According to ML-r2SCAN, FeMo₁₉B₄₀ (C222) has a magnitude of the spin polarization at the Fermi level of 1.4 %.